At the ML-r²SCAN+rVV10 level, amorphous Sr13Te87 (remark: a learned potential made the glass) shows a dens. of 5.60 g cm⁻³.
At the ML-r²SCAN+rVV10 level, amorphous Hf52Al37Zr11 oxide (remark: a learned potential made the glass) shows a dens. of 7.16 g cm⁻³.